Estimates from a network trained on simulations for possibly hypothetical materials:

[ML-r²SCAN] DyCuSn (space group P63mc): resistivity × MFP, worst axis = 122 ×10⁻¹⁶ Ω m²